# Properties predicted by machine learning for known or invented materials (not first-principles results)

1L WS2/HfN (100) | ML-r²SCAN+rVV10 with HSE06 band edges (remark: this method failed a lab check) | electron Schottky barrier 0.3 eV